Machine-learning estimates, not calculations

rutile TiO2 (space group P42/mnm), Cl substituting for O paired with a vacant O site at nearest-neighbour distance by ML-estimated HSE06 -> stabilization energy of the pair in Cl_O(+1) + v_O(+2) → Cl_O–v_O(+3) 0.26 eV
zinc-blende InP, O on the P site next to a Cl interstitial by ML-HSE06 -> fixed-charge binding energy (q = 0) 1.5 eV
SiGe, ordered as zinc blende (the real alloy is random), C on Si's site next to interstitial Ni by ML-HSE06 -> binding energy evaluated at the valence band's top 0.14 eV
litharge-type SnO, first-neighbour pair formed by interstitial Fe and interstitial Cl by ML-estimated HSE06 -> binding energy evaluated at the conduction band's bottom 0.83 eV
zinc-blende GaAs (space group F-43m), fluorine replacing an arsenic atom paired with hafnium replacing a gallium atom by ML-predicted HSE06 -> binding energy (positive if they attract) (Fermi level at the valence band's top) -0.2 eV
wurtzite AlN, 0 state of Hf on interstitial sites by ML-predicted r2SCAN -> migration barrier 1.85 eV
ZnS (space group F-43m), W migration by the interstitial mechanism, zinc-blende, charge +2 by ML-HSE06 -> migration enthalpy 1.14 eV
HfZrO4 (space group Pc), In substituting for Zr paired with La at a Zr site, an ordered alloy by ML-HSE06 (remark: shallow levels aren't counted) -> ε(+2/+1) − E_V 0.41 eV
α-quartz SiO2, Ca_Si-C_i pair by surrogate HSE06 -> binding energy of the pair in charge state +2 3.36 eV
periclase (MgO), C substituting for O adjacent to one B atom in place of a host Mg atom by ML-estimated HSE06 -> binding energy (positive if they attract) (B_Mg(+1) + C_O(-1) → B_Mg–C_O(0)) 2.62 eV
bixbyite indium oxide, beryllium atom occupying an indium lattice site complexed with the vanadium interstitial by estimated DFT-HSE06 -> binding energy Eb (positive = bound) for Fermi energy at the conduction band edge 1.68 eV
bixbyite Sc2O3, Pt interstitial [+4] by ML-estimated r2SCAN -> energy barrier for diffusion (excluding formation) 2.25 eV
germanium, In_Ge substitution next to an extra, interstitial N atom by ML-predicted HSE06 -> pair binding energy (In_Ge(-1) + N_i(0) → In_Ge–N_i(-1)) 0.36 eV
GaN (space group P63mc), chromium migration by the interstitial mechanism, wurtzite, charge 0 by ML-predicted HSE06 -> migration barrier 1.28 eV
monoclinic HfO2, -3 state of the N interstitial by ML-predicted r2SCAN -> migration barrier 2.35 eV
4H-SiC (space group P63mc), P_C-Zn_C complex by estimated HSE06 -> binding energy (positive if they attract) (Fermi level at the conduction band's bottom) 0.73 eV
NiSi2, F(i), fluorite-type by ML-predicted r2SCAN -> migration enthalpy 0.64 eV
quartz-type GeO2, first-neighbour pair formed by one Cr atom in an interstitial position and the O monovacancy by estimated HSE06 -> binding energy evaluated at mid-gap 0.78 eV
La2O3 (space group P-3m1), interstitial P atom in charge state +1, hexagonal by ML-predicted r2SCAN -> migration energy 1.18 eV
2H-WS2 (space group P63/mmc), Nb_W-Nb_W pair by estimated HSE06 -> defect-pair binding energy for Nb_W(-1) + Nb_W(-1) → Nb_W–Nb_W(-2) -0.63 eV
InGaZnO4 (space group P2/m), Be on In's site next to a vacancy of Ga, an ordered alloy by ML-predicted HSE06 (remark: shallow levels aren't counted) -> 0/-1 thermodynamic level (from VBM) 1.19 eV
bulk hexagonal BN, one Ta atom in place of a host B atom with an interstitial H atom as its nearest neighbour by ML-HSE06 -> association energy for Ta_B(+2) + H_i(+1) → Ta_B–H_i(+3) -0.82 eV
β-Si3N4, Si on N's site next to Sr on Si's site by ML-HSE06 -> binding energy (Fermi level at the conduction band's bottom) -0.63 eV
rutile SnO2 (space group P42/mnm), Mg replacing a Sn atom next to Ni substituting for Sn by ML-HSE06 (remark: shallow levels aren't counted) -> transition level for 0/-1 relative to the VBM 1.12 eV
BeO, interstitially diffusing Zr [+2], wurtzite by ML-predicted r2SCAN -> migration barrier 2.03 eV
bixbyite Y2O3, first-neighbour pair formed by a vacancy on the O sublattice and Nb substituting for Y by ML-estimated HSE06 (remark: shallow levels aren't counted) -> distance of the 0/-1 level below the conduction band 0.47 eV
Au (space group Fm-3m), substitutional P on the Au sublattice diffusing with a Au vacancy, fcc by ML-estimated r2SCAN -> hopping barrier for long-range diffusion 0.25 eV
2H-WSe2 (space group P63/mmc), Re_W-Sn_W pair by ML-estimated HSE06 -> binding energy (positive if they attract) (Fermi level at the valence band's top) 0.05 eV
cuprite Cu2O, Mg on Cu's site next to interstitial Cr by ML-HSE06 -> binding energy in the neutral charge state 0.85 eV
bulk 2H-MoS2, Hf on Mo's site next to interstitial Co by estimated HSE06 -> complex binding energy with E_F at mid-gap 1.07 eV
GaP, F_int in the +1 charge state, zinc-blende by estimated HSE06 -> migration enthalpy 1.94 eV
hafnon, HfSiO4, Sr-on-Hf substitution in the first coordination shell of Y on the Hf sublattice by surrogate HSE06 (remark: shallow levels aren't counted) -> energy of the -1/-3 transition above the valence band top 1.46 eV